Rough figures, taken from calculations and perturbed at random

At the approximate HSE06 level, a W–vacancy defect pair (WHf–VHf) in monoclinic hafnium oxide (remark: W_Hf–v_Hf(-4) may not be converged; W_Hf–v_Hf can rearrange into a lower defect) shows a (-4/-3) thermodynamic transition level above the valence band edge of 4.82 eV.
According to approximate HSE06, a C–Ga defect pair (CO–GaAl) in corundum (alumina) has a (-1/0) thermodynamic transition level above the valence band edge of 3.14 eV.